Estimated by a model fitted to DFT

Compound; Theory; Remark; Interfacial work of separation [J m⁻²]
Sr(111) on SrO(110) (rock salt structure); surrogate r2SCAN+rVV10; this method failed a lab check: a work of adhesion's change between two substrates; 1.1
Al(111) on VN(110) (rock salt structure); surrogate r2SCAN+rVV10; this method has passed no lab check, and failed one on pairs that react; 2.7
Fm-3m Pt(111) on R-3c Fe2O3(01-12); surrogate r2SCAN+rVV10; this method failed a lab check: work of separation; 1.8
LaZn₅(0001)/FeP₂(001) interface; surrogate r2SCAN+rVV10; this method failed a lab check: work of separation; 3
SrS(100)/K₃As(0001) interface; surrogate r2SCAN+rVV10; -; 0.3
CuPd(110) on Nb₂C(011̄2) (anti-CdI2 structure); surrogate r2SCAN+rVV10; this method has passed no lab check, and failed one on pairs that react; 3.8
SrSn(001)/hexagonal Co(0001) interface; surrogate r2SCAN+rVV10; -; 1.9
Sm(0001)/Zr₂Ni(101) interface; surrogate r2SCAN+rVV10; -; 2.8